Machine-learning estimates for known or invented materials (not first-principles results):

tetragonal Sr$_2$PtTi$_3$Sn$_4$ (space group P$\bar{4}$m2) by ML-DFT-r2SCAN → reflectivity (550 nm) 47.8 %